# Output of a DFT surrogate for known or invented materials (not calculations)

We ran ML-r2SCAN+rVV10 on MnHg₃S₄ (space group P1) and found that its max. atomic moment is 4.2 μB.
When CuPt₆Co (space group R3̄m) is calculated with ML-DFT (r2SCAN), the max. atomic moment is 2.25 μB.